According to ML-r2SCAN+rVV10, amorphous Ge13In51Te36 (remark: a learned potential made the glass) has a ΔE_f of -0.15 eV/atom.

According to an ML model of a dielectric-dependent hybrid + SOC, PbGe0.75Ti0.25O3/PbTiO3, coherently strained to (001)-oriented K0.5Na0.5TaO3 (remark: this method failed a lab check) has a valence band lineup (PbTi0.25Ge0.75O3 measured from PbTiO3) of -0.24 eV.

According to ML-r2SCAN, monoclinic Sm3Be4Ge10B2N21(32-1) surface in C2, #5 has a surface formation energy of 1.74 J m-2.

At the ML-r2SCAN with HSE06 band edges level, a substitutional nickel impurity at the arsenic site (Ni_As) in orthorhombic silver tetrathioarsenate in Pmn21, #31 (remark: further charges may be stable) shows a trap level E_t − E_v (+1/0) of 0.49 eV.

At the ML model of a dielectric-dependent hybrid + SOC level, SrHfO3/Ba0.5Pb0.5Hf0.25Ti0.75O3 on SrZr0.75Ge0.25O3(001) (remark: this method failed a lab check) shows a conduction band lineup (Ba0.5Pb0.5Hf0.25Ti0.75O3 measured from SrHfO3) of -2.47 eV.

According to an ML model of a learned potential, amorphous Ge14Si6Se53S27 has a ρ_mass of 3.24 g/cm3.

At the ML-r2SCAN with hybrid band edges level, the a-Ta0.7Hf0.3O2.35/Ge interface (remark: a learned potential made the glass; this method failed a lab check) shows a conduction band lineup (Ta0.7Hf0.3O2.35 measured from Ge) of 1.87 eV.

According to an ML model of the study of adsorption in HSE06 (starting from r2SCAN's structures), orthorhombic Ba3SrMg3(331) surface in Cmmm, #65 has an O adsorption energy (HSE06) of -2.49 eV.

According to ML-r2SCAN+rVV10, a-B35Co65 (mass density 2.521 g cm⁻³) (remark: a learned potential made the glass) has a ΔE_f of 0.16 eV/atom.

According to ML-r2SCAN+U, Ag2BaPO4 in P3m1 has an estimated bandgap of 0.00 eV.

According to ML-r2SCAN, amorphous SiO2/HfO2 with an oxide layer of 50% Bi and 50% La (remark: a learned potential made the glass; this method failed a lab check; the HfO2 is largely crystalline) has a gate threshold voltage shift of -0.713 V.

At the ML-r2SCAN+rVV10 level, monoclinic Mg2I3Br in C2/m, #12 (remark: without LO-TO splitting) shows a highest optical phonon frequency at Γ of 271 cm⁻¹.

At the ML-r2SCAN+U and HSE06 level, Ni10Si3O16 in I-42m shows an electronic contribution to the dielectric constant of 3.96.

At the ML-r2SCAN level, monoclinic silver hexathiohypodiphosphate(100) surface in P21/c, #14 shows a surface formation energy of 0.18 J m-2.

According to ML-r2SCAN+rVV10 on a learned potential's paths, K migration by the vacancy mechanism in K7NaPr4Se4S10 in P2 (charge: 2, path: the easiest) has a diffusion energy barrier of 0.64 eV.

According to ML-r2SCAN, Nd3CuGeS7 in P63 (at 300 K) has a lattice contribution to thermal conductivity in the isotopically pure limit of 2.65 W/m·K.

At the ML-HSE06 level, monoclinic Rb2P4Cl14F19 in P21, #4 shows an estimated bandgap of 1.27 eV.

At the ML-r2SCAN level, monoclinic CuSe2O7 in C2/c, #15 shows an estimated bandgap of 1.47 eV.

According to ML-r2SCAN+rVV10, In(101) in contact with Sr-terminated SrMoO3(001) (remark: this method failed a lab check) has a separation work of 0.89 J m-2.

According to ML-r2SCAN+U on a learned potential's paths, vacancy-mediated silver self-diffusion in monoclinic Ag4Ni3Sb2O10 in C2/m, #12 (ion charge: 2, path: the easiest) has a diffusion energy barrier of 0.54 eV.

According to ML-r2SCAN+rVV10 with HSE06 band edges, CuInSe2(110) with a CuBr(110) overlayer has a valence band lineup (CuBr measured from CuInSe2) of -0.24 eV.

At the ML-r2SCAN+rVV10 with HSE06 band edges level, the hydrogen interstitial (H_i) in triclinic K2Au2SnS4 in P-1, #2 (at the chemical potential limit most favorable to the defect) (remark: further charges may be stable) shows a formation energy (E_F = E_g/2) of 1.39 eV.

According to ML-r2SCAN, orthorhombic Sc3Rh2Si4 in Pnma, #62 has a modulus of rigidity (G) of 82 GPa.

According to ML-r2SCAN with HSE06 band edges, interstitial Dy in Dy2ZnSe4 in Pnma (in the growth that favours it most) (remark: further charges may be stable) has a formation energy (E_F = E_g/2) of 1.03 eV.